* Al1 Fe2 O7 Sr2 Y1 (space group Ima2, orthorhombic): ML-r²SCAN+U and HSE06 electronic permittivity 3.80
* monolayer SnO on PdBi2: ML-r²SCAN+rVV10 with HSE06 band edges (remark: this method failed a lab check) electron barrier 1.54 eV
* Al2 S4 Zn1 (space group Fd-3m, cubic), Zn-site In: ML-HSE06 (remark: further charges may be stable) transition level above valence band (+1/0) 3.15 eV
* C1 Hg2 O1 Zn2 (space group P1, triclinic): ML-r2SCAN bulk modulus 40.5 GPa